* VZnBi [I4/mmm, No. 139]: ML-DFT-r2SCAN imaginary part of the dielectric constant due to interband transitions at 5 eV 9.5
* Cu18B3RuRhAu6 [Pm-3m, No. 221]: ML-DFT-r2SCAN imaginary part of the dielectric constant due to interband transitions at 5 eV 5.76
* SrPd4Pt [Ia-3d]: ML-DFT-r2SCAN imaginary part of the dielectric constant due to interband transitions at 5 eV 5.29
* Sc4BiSb2O [P2/m, No. 10]: ML-r2SCAN+rVV10 imaginary part of the dielectric constant due to interband transitions at 5 eV 8.13
* PrRuSi [P4/nmm]: ML-DFT-r2SCAN imaginary part of the dielectric constant due to interband transitions at 5 eV 9.0
* Mn3CaN4 [I-42m]: ML-DFT-r2SCAN imaginary part of the dielectric constant due to interband transitions at 5 eV 5.22
* Rb4Au7Sn2 [R-3m, No. 166]: ML-DFT-r2SCAN imaginary part of the dielectric constant due to interband transitions at 5 eV 3.85
* PdMg2Se4 [Cmmm, No. 65]: ML-r2SCAN+rVV10 imaginary part of the dielectric constant due to interband transitions at 5 eV 6.73
* PuRu6Ge [Im-3, No. 204]: ML-DFT-r2SCAN imaginary part of the dielectric constant due to interband transitions at 5 eV 10.5
* Y6Zr9Fe3Bi12Ir13 [C2/m, No. 12]: ML-DFT-r2SCAN imaginary part of the dielectric constant due to interband transitions at 5 eV 11.6
* RhMg4 [I-4m2]: ML-DFT-r2SCAN imaginary part of the dielectric constant due to interband transitions at 5 eV 3.55
* La4Mg3Pd2 [P2/m, No. 10]: ML-DFT-r2SCAN imaginary part of the dielectric constant due to interband transitions at 5 eV 5.50